According to ML-r2SCAN+rVV10, a film of Nb(110) on fluorite-type PbF2(111) (remark: this method failed a lab check) has a work of separation of 1.42 J/m².
At the ML-r2SCAN+rVV10 level, Sr(001) on TaN-ended Ta2N(−12−11) (ε-Fe2N structure) (remark: this method failed a lab check) shows a work of separation of 1.61 J/m².
At the ML-r2SCAN+rVV10 level, Re(0001) on Al-ended Ti2AlN(0001) (211 MAX structure) (remark: this method failed a lab check) shows a work of separation of 4.34 J/m².
According to ML-r2SCAN+rVV10, TiN(001) on B2O3(01−11) (trigonal boria structure) (remark: this method failed a lab check) has a work of separation of 0.40 J/m².
At the ML-r2SCAN+rVV10 level, Ag(111) on Li2O(110) (antifluorite structure) (remark: this method failed a lab check) shows a work of separation of 0.81 J/m².
At the ML-r2SCAN+rVV10 level, a film of Co(0001) on Si-terminated W5Si3-type W5Si3(110) (remark: this method failed a lab check) shows a work of separation of 3.79 J/m².
At the ML-r2SCAN+rVV10 level, a film of Re(0001) on rhombohedral MoB2-type MoB2(01−12) (remark: this method failed a lab check) shows a work of separation of 4.33 J/m².
According to ML-r2SCAN+rVV10, a film of CuAu(101) on Zr-terminated orthorhombic perovskite-type SrZrO3(010) (remark: this method failed a lab check) has a work of separation of 1.10 J/m².
At the ML-r2SCAN+rVV10 level, a film of K(110) on rock salt-type MgO(001) (remark: this method failed a lab check) shows a work of separation of 0.19 J/m².
At the ML-r2SCAN+rVV10 level, Y(0001) on Ta2O5(110) (B-type pentoxide structure) (remark: this method failed a lab check) shows a work of separation of 2.73 J/m².
According to ML-r2SCAN+rVV10, a film of Bi(0001) on N-terminated antiperovskite-type Ti3AlN(001) (remark: this method failed a lab check) has a work of separation of 0.93 J/m².
At the ML-r2SCAN+rVV10 level, a film of Ce(111) on MoSi-terminated A15-type Mo3Si(001) (remark: this method failed a lab check) shows a work of separation of 3.44 J/m².
According to ML-r2SCAN+rVV10, a film of Rh(001) on TiSi-terminated Mn5Si3-type Ti5Si3(10−11) (remark: this method failed a lab check) has a work of separation of 5.32 J/m².
At the ML-r2SCAN+rVV10 level, a film of Ni(111) on TiO2-terminated cubic perovskite-type BaTiO3(001) (remark: this method failed a lab check) shows a work of separation of 1.78 J/m².
At the ML-r2SCAN+rVV10 level, a film of Ru(0001) on W-terminated CuAl2-type W2B(001) (remark: this method failed a lab check) shows a work of separation of 6.14 J/m².
At the ML-r2SCAN+rVV10 level, a film of AgMg(110) on Mn5Si3-type Ti5Si3(10−10) (remark: this method failed a lab check) shows a work of separation of 2.31 J/m².
According to ML-r2SCAN+rVV10, a film of Ba(110) on fluorite-type CaF2(110) (remark: this method failed a lab check) has a work of separation of 0.56 J/m².
At the ML-r2SCAN+rVV10 level, a film of Pt(001) on Ta-terminated aluminium diboride-type TaB2(0001) (remark: this method failed a lab check) shows a work of separation of 6.31 J/m².
According to ML-r2SCAN+rVV10, a film of Cu(111) on FeB-type ZrSi(210) (remark: this method failed a lab check) has a work of separation of 2.94 J/m².
According to ML-r2SCAN+rVV10, a film of Zn(0001) on cubic perovskite-type KTaO3(110) (remark: this method failed a lab check) has a work of separation of 0.53 J/m².
At the ML-r2SCAN+rVV10 level, a film of In(101) on β-NaFeO2-type LiGaO2(100) (remark: this method failed a lab check) shows a work of separation of 1.34 J/m².
At the ML-r2SCAN+rVV10 level, Ni(001) on LaB6(111) (calcium hexaboride structure) (remark: this method failed a lab check) shows a work of separation of 3.13 J/m².
According to ML-r2SCAN+rVV10, a film of RuAl(110) on Ti-terminated Mn5Si3-type Ti5Si3(0001) (remark: this method failed a lab check) has a work of separation of 3.82 J/m².
At the ML-r2SCAN+rVV10 level, a film of In(101) on rock salt-type BaO(110) (remark: this method failed a lab check) shows a work of separation of 1.11 J/m².